Predictions of a model fitted to DFT for materials that may not exist (not first-principles results)

Ti5Mn6Al10Pt2C3 (space group P4mm) by ML-r²SCAN → ħω_p 2.0 eV
V2WAsC (space group P4/mmm) by ML-r²SCAN → ħω_p 4.5 eV
PtNiS3 (space group R-3m) by ML-r²SCAN+rVV10 → ħω_p 2.0 eV
Ca6ZnIn3 (space group Cm) by ML-r²SCAN → ħω_p 2.0 eV
ZnPd4La2P3 (space group Fm-3m) by ML-r²SCAN → ħω_p 3.7 eV
Nb3V2Ge3 (space group Cm) by ML-r²SCAN → ħω_p 2.4 eV
GaZn2Ir2NiY3 (space group Amm2) by ML-r²SCAN → ħω_p 3.5 eV
Co8In2MnTi2Y3 (space group R3c) by ML-r²SCAN → ħω_p 2.3 eV
YPt2Ge3 (space group C2/m) by ML-r²SCAN → ħω_p 3.5 eV
CuIr2Cr (space group Pmmn) by ML-r²SCAN → ħω_p 3.5 eV
YRhSi (space group Pnma) by ML-r²SCAN → ħω_p 3.0 eV
Ba4SrAl5Ge (space group P-6m2) by ML-r²SCAN → ħω_p 2.2 eV
Ca2Te (space group I4/mmm) by ML-r²SCAN → ħω_p 1.6 eV
Ni12CrTi3 (space group P4/mmm) by ML-r²SCAN → ħω_p 2.3 eV
Ca2Ru4ZnSi3 (space group P-4m2) by ML-r²SCAN → ħω_p 3.2 eV
Ru3Zn3Al2Zr6 (space group Pbcm) by ML-r²SCAN → ħω_p 2.0 eV
SnGa3Rh4La2 (space group P-4m2) by ML-r²SCAN → ħω_p 3.7 eV
Mo5Zr5C6F (space group Pnma) by ML-r²SCAN → ħω_p (r²SCAN) 2.4 eV
Pt3Ir7Zn7Al7Nb12 (space group R3) by ML-r²SCAN → ħω_p 1.6 eV
CuRuSc2 (space group P4/mmm) by ML-r²SCAN → ħω_p 5.2 eV
Rh9Pt9V2Ti4 (space group R3m) by ML-r²SCAN → ħω_p 3.2 eV
Y6Co6B4Ir5W6 (space group Amm2) by ML-r²SCAN → ħω_p 1.7 eV
ScBa4O4 (space group I4/m) by ML-r²SCAN → ħω_p 2.0 eV
AuIr2Y4 (space group R-3m) by ML-r²SCAN → ħω_p 4.0 eV